Estimated by a model fitted to DFT

formula & theory & remark & result \\
\hline
orthorhombic In$_4$Se$_3$(100) deposited on cubic AlAs(100) & surrogate r2SCAN+rVV10 & - & ideal work of separation (W$_{sep}$) 1.2 J/m2 \\
P4/mbm KAlF4(001) on P42/mnm MnF2(100) & surrogate r2SCAN+rVV10 & - & ideal work of separation (W$_{sep}$) 0.2 J/m2 \\
Ga(010) deposited on AlF$_3$(11$\bar{2}$0) & surrogate r2SCAN+rVV10 & this method failed a lab check: a work of adhesion's change between two substrates & separation work 0.3 J/m2 \\
cubic Sc$_3$InN(100) deposited on tetragonal Mo$_2$N(001) & surrogate r2SCAN+rVV10 & - & ideal work of separation (W$_{sep}$) 4.4 J/m2 \\